{"compound": "Fr4Ce2Br5Cl2F5", "space_group": "#107", "method": "ML-r²SCAN+rVV10", "formation enthalpy [eV per atom]": -2.75}
{"compound": "amorphous La0.9Tm0.1O1.5 on monolayer MoS2", "method": "ML-r²SCAN with hybrid band edges", "remark": "a learned potential made the glass; this method failed a lab check; 4f levels left out", "conduction-band offset ΔE_c (barrier for electrons) [eV]": 3.73}